{"formula": "amorphous In21Ge15Se64", "xc": "ML-r²SCAN+rVV10", "remark": "a learned potential made the glass", "density (d) [g/cm^3]": 4.92}
{"formula": "amorphous Ge17Se54Te29", "xc": "ML-r²SCAN+rVV10", "remark": "a learned potential made the glass", "density (d) [g/cm^3]": 4.70}
{"formula": "amorphous Al0.8Hf0.1Ti0.1O1.6", "xc": "ML-r²SCAN+rVV10", "remark": "a learned potential made the glass", "density (d) [g/cm^3]": 4.11}
{"formula": "amorphous Ge19S43Sb38", "xc": "ML-r²SCAN+rVV10", "remark": "a learned potential made the glass", "density (d) [g/cm^3]": 4.41}
{"formula": "amorphous Co25Fe59P16", "xc": "ML-r²SCAN", "remark": "a learned potential made the glass", "density (d) [g/cm^3]": 7.51}
{"formula": "amorphous As21Ge53Sn4Te22", "xc": "ML-r²SCAN+rVV10", "remark": "a learned potential made the glass", "density (d) [g/cm^3]": 5.40}
{"formula": "amorphous Ge25Sb24Te51", "xc": "ML-r²SCAN+rVV10", "remark": "a learned potential made the glass", "density (d) [g/cm^3]": 5.72}
{"formula": "amorphous P7Sb35Te58", "xc": "ML-r²SCAN+rVV10", "remark": "a learned potential made the glass", "density (d) [g/cm^3]": 5.70}
{"formula": "amorphous Ga25Ge12Te63", "xc": "ML-r²SCAN+rVV10", "remark": "a learned potential made the glass", "density (d) [g/cm^3]": 5.35}
{"formula": "amorphous La0.62Bi0.22Al0.16OxNy (N/(N+O) = 0.71)", "xc": "ML-r²SCAN+rVV10", "remark": "a learned potential made the glass", "density (d) [g/cm^3]": 6.34}
{"formula": "amorphous Ge11S53Sb36", "xc": "ML-r²SCAN+rVV10", "remark": "a learned potential made the glass", "density (d) [g/cm^3]": 4.07}
{"formula": "amorphous Si43Mg41Al16 oxide", "xc": "ML-r²SCAN+rVV10", "remark": "a learned potential made the glass", "density (d) [g/cm^3]": 2.77}
{"formula": "amorphous Al71Ta23Ti6 oxide", "xc": "ML-r²SCAN+rVV10", "remark": "a learned potential made the glass", "density (d) [g/cm^3]": 4.79}
{"formula": "amorphous Ga12Ge24Se30Te34", "xc": "ML-r²SCAN+rVV10", "remark": "a learned potential made the glass", "density (d) [g/cm^3]": 5.01}
{"formula": "amorphous B5C86Co6Ta3", "xc": "ML-r²SCAN", "remark": "a learned potential made the glass", "density (d) [g/cm^3]": 5.27}
{"formula": "amorphous Se42Sn4Te54", "xc": "ML-r²SCAN+rVV10", "remark": "a learned potential made the glass", "density (d) [g/cm^3]": 5.26}
{"formula": "amorphous Zr42Fe46Pd12", "xc": "ML-r²SCAN", "remark": "a learned potential made the glass", "density (d) [g/cm^3]": 7.58}
{"formula": "amorphous Nb0.69Bi0.31O2.19", "xc": "ML-r²SCAN+rVV10", "remark": "a learned potential made the glass", "density (d) [g/cm^3]": 5.66}
{"formula": "amorphous Cr94Ca6 oxide", "xc": "ML-r²SCAN+rVV10", "remark": "a learned potential made the glass", "density (d) [g/cm^3]": 3.95}
{"formula": "amorphous Si0.77Y0.2Al0.03OxNy (N/(N+O) = 0.15)", "xc": "ML-r²SCAN+rVV10", "remark": "a learned potential made the glass", "density (d) [g/cm^3]": 3.07}
{"formula": "amorphous Si59B30Nb11", "xc": "ML-r²SCAN", "remark": "a learned potential made the glass", "density (d) [g/cm^3]": 4.48}
{"formula": "amorphous Si0.85Ca0.15O1.85", "xc": "ML-r²SCAN+rVV10", "remark": "a learned potential made the glass", "density (d) [g/cm^3]": 2.38}
{"formula": "amorphous Si17W83", "xc": "ML-r²SCAN", "remark": "a learned potential made the glass", "density (d) [g/cm^3]": 16.54}
{"formula": "amorphous Ge18As16Te66", "xc": "ML-r²SCAN+rVV10", "remark": "a learned potential made the glass", "density (d) [g/cm^3]": 5.35}